Machine-learning estimates for real and hypothetical materials (not first-principles results)

When In$_{2}$LiPd (space group P4/nmm, tetragonal) is calculated with ML-r2SCAN, the energy of formation is -0.47 eV per atom.